Properties predicted by machine learning for real and hypothetical materials (not first-principles results):

BaSr2Al2Se6 (space group P4/mbm) was studied in ML-PBE0 (remark: without LO-TO splitting), where its highest optical phonon frequency at Γ equals 432 cm⁻¹.
ordered InGa0.5Al0.5O3 (space group Pna2_1) was studied in ML-r2SCAN (remark: without LO-TO splitting), where its highest optical phonon frequency at Γ equals 784 cm⁻¹.
Within ML-r2SCAN, Sc2CrO6 (space group P4_2/mnm) (remark: without LO-TO splitting) is found to have a highest optical phonon frequency at Γ of 771 cm⁻¹.
Within ML-r2SCAN, Sr2La2Np2Co2O13 (space group C2/m) (remark: without LO-TO splitting) is found to have a highest optical phonon frequency at Γ of 717 cm⁻¹.
Dy3CuSnS7 (space group P6_3) was studied in ML-r2SCAN (remark: without LO-TO splitting), where its highest optical phonon frequency at Γ equals 392 cm⁻¹.
Within ML-r2SCAN0, Cs2K6GeRu3O12 (space group P-3m1) (remark: without LO-TO splitting) is found to have a highest optical phonon frequency at Γ of 847 cm⁻¹.
Y2Mg2O5 (space group P3m1) was studied in ML-r2SCAN (remark: without LO-TO splitting), where its highest optical phonon frequency at Γ equals 670 cm⁻¹.
Within ML-r2SCAN, KPtP (space group Pnma) (remark: without LO-TO splitting) is found to have a highest optical phonon frequency at Γ of 437 cm⁻¹.
Within ML-r2SCAN, Na7BiSbIrO9 (space group Pm) (remark: without LO-TO splitting) is found to have a highest optical phonon frequency at Γ of 650 cm⁻¹.
Within ML-r2SCAN, Na8SnSi6O18 (space group R-3m) (remark: without LO-TO splitting) is found to have a highest optical phonon frequency at Γ of 1101 cm⁻¹.
Within ML-r2SCAN, Sr3MoO6 (space group C2/m) (remark: without LO-TO splitting) is found to have a highest optical phonon frequency at Γ of 774 cm⁻¹.
Sr5P4 (space group Cmce) was studied in ML-r2SCAN+rVV10 (remark: without LO-TO splitting), where its highest optical phonon frequency at Γ equals 374 cm⁻¹.
Within ML-r2SCAN, Mn3Al9B (space group P6_3/mmc) (remark: without LO-TO splitting) is found to have a highest optical phonon frequency at Γ of 592 cm⁻¹.
rhombohedral NdAl3(BO3)4 was studied in ML-r2SCAN (remark: without LO-TO splitting), where its highest optical phonon frequency at Γ equals 1358 cm⁻¹.
Within ML-r2SCAN, Tl3ErSe3 (space group P2_1/m) (remark: without LO-TO splitting) is found to have a highest optical phonon frequency at Γ of 166 cm⁻¹.
Within ML-r2SCAN, Ba3Al2N4 (space group C2/c) (remark: without LO-TO splitting) is found to have a highest optical phonon frequency at Γ of 690 cm⁻¹.
Within ML-r2SCAN, KNdCr2O8 (space group C2/c) (remark: without LO-TO splitting) is found to have a highest optical phonon frequency at Γ of 1004 cm⁻¹.
BaTiP2S8 (space group P-3) was studied in ML-r2SCAN+rVV10 (remark: without LO-TO splitting), where its highest optical phonon frequency at Γ equals 590 cm⁻¹.
FrK2PdF5 (space group P4/mbm) was studied in ML-r2SCAN (remark: without LO-TO splitting), where its highest optical phonon frequency at Γ equals 535 cm⁻¹.
Ag3VS4 (space group P-43m) was studied in ML-r2SCAN+rVV10 (remark: without LO-TO splitting), where its highest optical phonon frequency at Γ equals 409 cm⁻¹.
AlSi4C4N (space group Pmc21) was studied in ML-r2SCAN (remark: without LO-TO splitting), where its highest optical phonon frequency at Γ equals 946 cm⁻¹.
Within ML-PBEsol+U, CuZr2O5 (space group Cmcm) (remark: without LO-TO splitting) is found to have a highest optical phonon frequency at Γ of 743 cm⁻¹.
ZrBeAl (space group P-6m2) was studied in ML-r2SCAN (remark: without LO-TO splitting), where its highest optical phonon frequency at Γ equals 561 cm⁻¹.
Within ML-r2SCANh, TiSnO4 (space group C2/c) (remark: without LO-TO splitting) is found to have a highest optical phonon frequency at Γ of 783 cm⁻¹.